A machine-learned model estimated all of the following values to approximate the stated functional; they are not calculations or measurements. Some random noise has been added.

The ML-hybrid DFT (HSE06) prediction for the trap binding energy (last interstitial only, all species neutral, positive if trapped) of the complex formed when the Au_i defect joins a complex of one vacancy and four Bi on adjoining lattice sites in diamond cubic Si is about 1.0 eV.
For reference, the ML-hybrid DFT (HSE06) binding energy (positive if they attract) (between neutral defects) for Hf on Ge's site next to Li on Ge's site in diamond-cubic Ge (Fd-3m) is 2.4 eV.
For the E$_b$ for neutral defects (energy cost of separating the pair) for yttrium on a lattice site next to a hydrogen interstitial defect in Ge, the ML-hybrid DFT (HSE06) value is about 2.12 eV.
For a pair made of the carbon interstitial and the molybdenum interstitial (C_i–Mo_i) in diamond cubic elemental silicon (Fd-3m), the ML-hybrid DFT (HSE06) E_bind (neutral pair from neutral constituents, positive if bound) is 1.1 eV.
The interstitial detachment energy (cost of moving the added interstitial far from the cluster, all species neutral) for the defect in diamond-cubic Ge (Fd-3m) made by adding an interstitial O atom to the vacancy-centred BiV cluster, according to ML-hybrid DFT (HSE06), is 1.83 eV.
According to ML-hybrid DFT (HSE06), the pair binding energy (energy cost of separating the pair) for neutral defects for the La–F complex (La_Si–F_Si) in zinc-blende SiGe (long-range-ordered alloy) equals 3.1 eV.
The ML-hybrid DFT (HSE06) data give the binding energy (positive if they attract) (between neutral defects) for the Zr–B complex (Zr_Si–B_i) in silicon-I as 3.8 eV.
The predicted binding energy of the complex (neutral pair from neutral constituents, positive if bound) for a phosphorus–cadmium defect pair (PGe–CdGe) in diamond-cubic Ge (#227), using ML-hybrid DFT (HSE06), is 1.7 eV.
